ML-r2SCAN shifted to the HSE06 gap predicts that silver hydrosulfide (space group P21/m) has a threshold energy for direct absorption of 1 per micrometer of 2.59 eV.